Estimated by a model fitted to DFT

A pair made of substitutional B on the Hf site and a vacancy on the O sublattice in m-HfO2 was studied in ML-predicted HSE06 (remark: shallow levels aren't counted), where its (+/2+) charge transition level above the VBM equals 0.63 eV.
Within ML-HSE06, a pair made of substitutional vanadium on the C site and a native C interstitial in 4H-SiC is found to have an E_bind for neutral pair from neutral constituents (positive means attraction) of 1.92 eV.